Estimates from a network trained on simulations for known or invented materials

crystal & space group & functional & imaginary part of the interband dielectric function at 2 eV \\
\hline
Mg2RuAl & Imm2 & ML-r²SCAN & 15.6 \\
Pt3Sn4 & C2/m, #12 & ML-r²SCAN & 19.5 \\
LiSrGe2 & Pnma, #62 & ML-r²SCAN & 8.9 \\
MgRu2Ga2 & P6/mmm, #191 & ML-r²SCAN & 16.2 \\